Machine-learning estimates for known or invented materials (not calculations).

[ML-DFT (r2SCAN)] C6H12N2O3 (space group P-1, #2), at 300 kelvin: tunnelling percent of conductivity = 21.3
[ML-r2SCAN+rVV10 and r2SCAN] BiIn2Se4 (space group P4/nnc, #126): hole polaron mass = 1.74 m_e
[ML-DFT (r2SCAN)] ThMgZn2 (space group Cmcm, #63): elastic constant (C44) = 44.1 GPa
[ML-hybrid DFT (HSE06)] (110)-oriented Ru2As3 surface (space group Pbcn, #60), from the bulk band edges: electron affinity = 4.54 eV
[ML-DFT (r2SCAN)] La2Ti16Co13Sn2H4Ir2 (space group P63/mmc, #194): Young's modulus = 168 GPa
[ML-DFT (r2SCAN)] AgScTiSe4 (space group Imma, #74): predicted gap slope with log volume = 1.78 eV
[ML-hybrid DFT (HSE06)] BaSrSeTe (space group Pc, #7): reflectance below the gap = 0.144
[ML-r2SCAN+rVV10 shifted to the HSE06 gap] CrB6H16 (space group P-1, #2): efficiency of an ideal solar cell 0.5 μm thick by direct absorption = 0.8 %
[ML-DFT (r2SCAN)] KCa3F2N4 (space group Pmmm): volume = 15.3 Å³/atom
[ML-DFT (r2SCAN)] Ba5Ga6 (space group P63/mcm, #193): reflectance (633 nm) = 52.2 %
[ML-DFT (r2SCAN)] GeNb4Se4S4 (space group F-43m, #216): vibrational free energy (200 K) = 19.7 meV/atom
[ML-hybrid DFT (HSE06)] Ba2SnS3 (space group P-3m1, #164): predicted least direct gap with spin-orbit coupling = 2.33 eV
[ML-DFT (r2SCAN)] SrCaAg2Sb2 (space group P-3m1, #164): hole Frohlich coupling = 0.35
[ML-DFT (r2SCAN)] Ba5Gd2Mo2Ru2O19 (space group Pm, #6): vibrational free energy (100 K) = 54.4 meV/atom
[ML-r2SCAN + SOC] H20C26BrN5 (space group R3, #146): conduction spin splitting coefficient α = 0.0653 eV Å
[ML-hybrid DFT (HSE06)] RuPO4 (space group I41md, #109): reflectance below the gap = 0.159
[ML-DFT (r2SCAN)] Ta2SnAs (space group R3m, #160): mean interband ε2 from 800 to 2500 nm = 27.2
[ML-DFT (r2SCAN)] SrNi2Cu3 (space group Cmcm): least unscreened plasma energy over polarisations = 2.72 eV
[ML-hybrid DFT (HSE06)] BaCa8EuP16 (space group C2/m): birefringence = 0.085
[ML-r2SCAN+rVV10 shifted to the HSE06 gap] CsSrBr2Cl (space group Cmcm): Abbe number = 39.2
[ML-r2SCAN+rVV10] I4/mmm Cs2HgO2 (110)/Fm-3m NiO (100) stack: interface dipole = -1.98 eV
[ML-DFT (r2SCAN)] Pd6Si2As (space group I4122): interband ε2 (3 eV) = 11.5
[ML-DFT (r2SCAN)] Y2Ru2Pd (space group Immm, #71): width of hyperbolic range = 0.063 eV
[ML-r2SCAN+rVV10] RbLiSeCl6 (space group P312, #149): distance to the next valence band = 0.437 eV
[ML-r2SCAN+U shifted to the HSE06 gap] K4Pu3AsO12 (space group I4/mmm, #139): birefringence at 589 nm = 0.209
[ML-r2SCAN+rVV10 shifted to the HSE06 gap] CH7AlN9 (space group C2/c): direct absorption at 589 nm = 0.0 per μm
[ML-DFT (r2SCAN)] CePd4CuAl2 (space group Cmmm, #65): volume = 16.6 Å³/atom
[ML-hybrid DFT (HSE06)] NiZr2NbN5 (space group Cm, #8): magnetisation = 0.002 T
[ML-r2SCAN+rVV10] CsRbGa2Br8 (space group R-3, #148): minimum lattice thermal conductivity = 0.236 W/(m K)
[ML-r2SCAN+U] Sc2Mn2O7 (space group Fd-3m): predicted least direct gap slope with log volume = -5.06 eV
[ML-r2SCAN+rVV10 shifted to the HSE06 gap] RbSrBr2Cl (space group Cmcm, #63): refractive index at 589 nm = 1.69
[ML-r2SCAN+rVV10 shifted to the HSE06 gap] RbNaPoH3Au2 (space group P-1, #2): refractive index at 589 nm (along c) = 2.70